Machine-learning estimates, not calculations

When C_i–Zn_Ga in β-gallium(III) oxide is calculated with ML-HSE06 hybrid DFT, the association energy (Zn_Ga• + C_i•• ⇌ (Zn_Ga–C_i)•••, positive = bound) is 0.58 eV.
We ran estimated HSE06 hybrid DFT on Co_i–P_Al in α-aluminum oxide (R-3c) and found that its association energy (neutral defects, positive = bound) is 2.51 eV.
When interstitial Cu next to interstitial N in h-BN (P63/mmc) is calculated with estimated HSE06 hybrid DFT, the association energy (Fermi energy at the valence band edge, positive = bound) is 0.27 eV.
When F_i–Al_In in IGZO (P2/m) (modeled as an ordered alloy) is calculated with ML-estimated HSE06 hybrid DFT, the association energy (Fermi energy at the valence band edge, positive = bound) is 0.53 eV.
When Sn_Al–Mn_Al in w-aluminum nitride is calculated with ML-estimated HSE06 hybrid DFT, the association energy (Mn_Al•• + Sn_Al• ⇌ (Mn_Al–Sn_Al)•••, positive = bound) is -1.05 eV.
We ran ML-HSE06 hybrid DFT on Be on Ge's site next to interstitial Cu in α-quartz GeO2 (P3121) and found that its association energy (Fermi level at the host's own trapped hole's level, positive = bound) is 0.23 eV.
When Cl_Se–Br_Se in 2H-tungsten diselenide is calculated with estimated HSE06 hybrid DFT, the association energy (Fermi energy at the valence band edge, positive = bound) is -0.23 eV.
We ran ML-estimated HSE06 hybrid DFT on K_i–Fe_Si in alpha-quartz silicon dioxide and found that its association energy (Fe_Si× + K_i• ⇌ (Fe_Si–K_i)•, positive = bound) is 0.38 eV.
When Ni_i–Ga_Y in C-type yttria is calculated with ML-predicted HSE06 hybrid DFT, the association energy (Ga_Y′′ + Ni_i× ⇌ (Ga_Y–Ni_i)′′, positive = bound) is 0.99 eV.
When Sn_Hf–Li_Hf in monoclinic hafnia (P21/c) is calculated with ML-predicted HSE06 hybrid DFT, the association energy (neutral defects, positive = bound) is 0.25 eV.
We ran ML-estimated HSE06 hybrid DFT on O_i–K_Mo in molybdenite (molybdenum disulphide) (P63/mmc) and found that its association energy (Fermi energy at mid-gap, positive = bound) is 0.77 eV.
When H_i–I_Te in zincblende cadmium telluride is calculated with ML-HSE06 hybrid DFT, the association energy (I_Te• + H_i• ⇌ (I_Te–H_i)••, positive = bound) is -0.21 eV.
When Te_O–P_Ti in rutile titania is calculated with ML-predicted HSE06 hybrid DFT, the association energy (P_Ti• + Te_O× ⇌ (P_Ti–Te_O)•, positive = bound) is 0.67 eV.
When Mn_i–F_i in diamond cubic silicon is calculated with surrogate HSE06 hybrid DFT, the association energy (Fermi energy at the valence band edge, positive = bound) is -0.02 eV.
When La on Zr's site next to Se on O's site in HfZrO4 (Pc) (an ordered alloy) is calculated with ML-HSE06 hybrid DFT, the association energy (La_Zr′ + Se_O•••• ⇌ (La_Zr–Se_O)•••, positive = bound) is 1.1 eV.
We ran surrogate HSE06 hybrid DFT on Bi_Si–As_Si in zincblende SiGe (modeled as an ordered alloy) and found that its association energy (As_Si• + Bi_Si• ⇌ (As_Si–Bi_Si)••, positive = bound) is -0.24 eV.
When N_C–Li_C in diamond (carbon) is calculated with surrogate HSE06 hybrid DFT, the association energy (Fermi energy at the valence band edge, positive = bound) is 2.16 eV.
We ran ML-HSE06 hybrid DFT on Te_O–Lu_La in A-lanthana and found that its association energy (Lu_La× + Te_O× ⇌ (Lu_La–Te_O)×, positive = bound) is 0.62 eV.
We ran surrogate HSE06 hybrid DFT on Se on S's site next to interstitial F in zinc-blende ZnS (F-43m) and found that its association energy (Se_S× + F_i• ⇌ (Se_S–F_i)•, positive = bound) is 0.35 eV.
We ran ML-estimated HSE06 hybrid DFT on S on As's site next to Ti on Ga's site in zinc-blende GaAs (F-43m) and found that its association energy (S_As• + Ti_Ga• ⇌ (S_As–Ti_Ga)••, positive = bound) is -0.37 eV.
When Ni_i–La_B in zincblende boron arsenide is calculated with ML-HSE06 hybrid DFT, the association energy (neutral defects, positive = bound) is 0.17 eV.
When V_N–Ga_N in β-silicon nitride is calculated with ML-predicted HSE06 hybrid DFT, the association energy (Ga_N× + V_N× ⇌ (Ga_N–V_N)×, positive = bound) is 2.01 eV.
We ran ML-predicted HSE06 hybrid DFT on Nb on Sn's site next to Nb on Sn's site in rutile SnO2 (P42/mnm) and found that its association energy (Nb_Sn• + Nb_Sn• ⇌ (Nb_Sn–Nb_Sn)••, positive = bound) is -0.18 eV.
We ran estimated HSE06 hybrid DFT on Ti on Zr's site next to interstitial vanadium (V, which isn't a vacancy) in monoclinic ZrO2 (P21/c) and found that its association energy (neutral defects, positive = bound) is 1.17 eV.
When Si_Al–Ag_La in rhombohedral LAO is calculated with ML-estimated HSE06 hybrid DFT, the association energy (neutral defects, positive = bound) is 4.93 eV.
When V_N–V_N in wurtzite gallium(III) nitride (P63mc) is calculated with surrogate HSE06 hybrid DFT, the association energy (V_N× + V_N• ⇌ (V_N–V_N)•, positive = bound) is 0.46 eV.
When a vanadium interstitial defect complexed with a Sr dopant on an In site in CuAu-type InGaAs2 (modeled as an ordered alloy) is calculated with estimated HSE06 hybrid DFT, the association energy (Sr_In′ + vanadium_i• ⇌ (Sr_In–vanadium_i)×, positive = bound) is 0.59 eV.
When P_Mg–Cl_O in B1 magnesia is calculated with surrogate HSE06 hybrid DFT, the association energy (Cl_O• + P_Mg′′ + 2 e⁻ ⇌ (Cl_O–P_Mg)′′′, positive = bound) is 2.44 eV.
We ran ML-estimated HSE06 hybrid DFT on Na_Zn–C_O in wurtzite zinc(II) oxide (P63mc) and found that its association energy (C_O•••• + Na_Zn′ + 2 h⁺ ⇌ (C_O–Na_Zn)•••••, positive = bound) is 4 eV.
When Si on C's site next to interstitial Cl in 4H-SiC (P63mc) is calculated with surrogate HSE06 hybrid DFT, the association energy (neutral defects, positive = bound) is 0.62 eV.
We ran estimated HSE06 hybrid DFT on Re_Sc–Ca_Sc in cubic scandia (Ia-3) and found that its association energy (Ca_Sc′ + Re_Sc•• ⇌ (Ca_Sc–Re_Sc)•, positive = bound) is 0.66 eV.
When Ni_i–Ta_Si in sinoite (disilicon dinitride oxide) is calculated with ML-HSE06 hybrid DFT, the association energy (Ta_Si× + Ni_i× ⇌ (Ta_Si–Ni_i)×, positive = bound) is 0.84 eV.